Estimated by a model fitted to DFT

Calculations on the Pd2Si(11−21)–Ti(0001) interface with ML-predicted r2SCAN+rVV10 (remark: this method has passed no lab check, and failed one on pairs that react) yield a work of separation of 4.18 J/m².